Yb3Ge5 on top of InP(100); ML-r2SCAN with HSE06 band edges (remark: this method failed a lab check); electron barrier height: 0.0 eV
Fe on top of β-Ga2O3(001); ML-r2SCAN with HSE06 band edges (remark: this method failed a lab check); electron barrier height: 0.6 eV
V2SbC on top of GaN(0001); ML-r2SCAN with HSE06 band edges (remark: this method failed a lab check); electron barrier height: 0.7 eV
AuSn on top of β-Ga2O3(001); ML-r2SCAN with HSE06 band edges (remark: this method failed a lab check); electron barrier height: 0.9 eV
HfGa2 on α-Ga2O3(0001); ML-r2SCAN with HSE06 band edges (remark: this method failed a lab check); electron barrier height: 0.2 eV
AuSb2 on top of InAlAs2(110); ML-r2SCAN with HSE06 band edges (remark: this method failed a lab check); electron barrier height: 0.7 eV
CoAl on c-BN(001); ML-r2SCAN with HSE06 band edges (remark: this method failed a lab check); electron barrier height: 2.9 eV
Cr on top of AlGaN2(10-10); ML-r2SCAN with HSE06 band edges (remark: this method failed a lab check); electron barrier height: 1.7 eV